Surrogate-model predictions

Compound; Case; Theory; Remark; Result
rock-salt MgO; C_i defect and the Ga_Mg substitutional defect on neighbouring sites; ML-HSE06; shallow levels aren't counted; transition level for +5/+3 relative to the VBM 1.01 eV
gallium nitride (GaN); defect pair of vanadium at an interstitial site and a substitutional manganese impurity at the gallium site; estimated HSE06; shallow levels aren't counted; charge-state transition level (+1/+2) referenced to the VBM 1.32 eV